Machine-learning estimates, not calculations

Crystal  Symmetry  System  Functional  Remark  Result
4H-SiC  P63mc  Co on Si's site next to N on C's site  estimated HSE  -  E_bind for Co_Si[-1] + N_C[+1] ⇌ (Co_Si–N_C)[0] (positive means attraction) 1.17 eV
cubic Sc2O3  -  Sn incorporated on the Sc sublattice complexed with an O-site vacancy (SnSc–VO)  ML-estimated HSE  shallow levels aren't counted  (+3/+1) defect level above the top of the valence band 2.93 eV
Co  P63/mmc  N_i migration, hcp  surrogate r²SCAN  -  migration barrier 1.09 eV
rhombohedral LaAlO3  -  Re incorporated on the La sublattice complexed with a La-site vacancy (ReLa–VLa)  estimated HSE  -  E_bind for neutral defects (positive means attraction) 7.56 eV
zircon-type ZrSiO4  -  I incorporated on the O sublattice complexed with S incorporated on the O sublattice (IO–SO)  surrogate HSE  -  E_bind for I_O[+1] + S_O[+2] ⇌ (I_O–S_O)[+3] (positive means attraction) 0.27 eV
InP  -  Ga incorporated on the P sublattice complexed with a Mn interstitial defect (Ga_P–Mn_i)  surrogate HSE  -  E_bind for Ga_P[0] + Mn_i[+2] ⇌ (Ga_P–Mn_i)[+2] (positive means attraction) 0.8 eV
GaP  -  P-on-Ga antisite defect complexed with a Li interstitial defect (P_Ga–Li_i)  ML-predicted HSE  -  E_bind for P_Ga[+2] + Li_i[+1] ⇌ (P_Ga–Li_i)[+3] (positive means attraction) -0.86 eV
rutile SnO2  P42/mnm  Cl on O's site next to interstitial Na  estimated HSE  -  E_bind for Fermi energy at mid-gap (positive means attraction) -0.25 eV
AlN  -  Ca incorporated on the Al sublattice complexed with Nb incorporated on the Al sublattice (CaAl–NbAl)  surrogate HSE  -  E_bind for Ca_Al[-1] + Nb_Al[+2] ⇌ (Ca_Al–Nb_Al)[+1] (positive means attraction) 1.25 eV
hexagonal GeO2  -  As incorporated on the O sublattice complexed with Ca incorporated on the Ge sublattice (AsO–CaGe)  ML-HSE  shallow levels aren't counted  (+1/-1) defect level above the top of the valence band 3.24 eV
2H-WSe2  P63/mmc  As on Se's site next to Ba on W's site  ML-HSE  shallow levels aren't counted  (+1/0) defect level above the top of the valence band 0.23 eV
GaAs  -  Ag incorporated on the Ga sublattice complexed with a Ga-on-As antisite defect (AgGa–GaAs)  estimated HSE  shallow levels aren't counted  (+1/0) defect level above the top of the valence band 0.17 eV